Re(0001) on Y2O3(110) (bixbyite structure)
functional: ML-r2SCAN+rVV10 with HSE06 band edges
E_c − E_F at the interface: 2.15 eV

amorphous aluminum silicon zirconium boron oxynitride (Al₀.₃₃Si₀.₂₄Zr₀.₂₄B₀.₁₉O₁.₁₈₁N₀.₃₇₃)
functional: ML-r2SCAN+rVV10
remark: a learned potential made the glass
formation energy E_f: -2.63 eV/atom

Al₀.₈₇₅In₀.₁₂₅As/Al₀.₈₁₂₅In₀.₁₈₇₅As heterojunction on a (001) InP substrate
functional: ML-HSE06+SOC
remark: this method failed a lab check
conduction band step from In₀.₁₂₅Al₀.₈₇₅As to In₀.₁₈₇₅Al₀.₈₁₂₅As: 0.05 eV

C2 Na1 O6 Y1 (space group C2/c)
functional: ML-r2SCAN
predicted energy gap: 5.29 eV